* PbWO₄ (space group Pna2₁, No. 33): ML-DFT (r2SCAN) predicted direct gap E_g^dir 3.07 eV
* Sm₂GeO₅ (space group P2₁/c, No. 14): ML-r2SCAN+U+rVV10 (remark: 4f levels left out) predicted direct gap E_g^dir 4.64 eV
* LiAsSe₂ (space group R3̄, No. 148): ML-DFT (r2SCAN) predicted direct gap E_g^dir 1.55 eV
* Sr₂BeSi₂O₇ (space group P2₁/c, No. 14): ML-DFT (r2SCAN) predicted direct gap E_g^dir 5.79 eV
* MgI2 (space group P63/mmc): ML-hybrid DFT (HSE06) predicted direct gap E_g^dir 4.53 eV
* Ag₃P₂O₇ (space group Imma, No. 74): ML-hybrid DFT (HSE06) predicted direct gap E_g^dir 1.18 eV
* La2Mo3Se12 (space group C2/c): ML-r2SCAN+U predicted direct gap E_g^dir 1.22 eV
* AlSbTe₃ (space group R3m, No. 160): ML-hybrid DFT (HSE06) predicted direct gap E_g^dir 1.07 eV